According to ML-r2SCAN meta-GGA, Al₃Zr₂Na₅F₂₂ (space group C2/m) has a vibrational free energy (1000 K) of -260 meV/atom.
At the ML-r2SCAN meta-GGA level, LaHO (space group P6̄m2) shows an electron mass (in the ab plane) of 0.7 m_e.
At the ML-r2SCAN meta-GGA level, Ru₃Mn₂Ge (space group P3̄m1) (remark: probably metallic, and in good metals electrons carry most of the heat) shows a minimum lattice thermal conductivity of 1.3 W/(m K).
At the ML-HSE06, on the structure from r2SCAN+U, of the electrons alone, at long wavelengths level, WAlAuO₆ (space group P222) shows a refractive index of 2.2.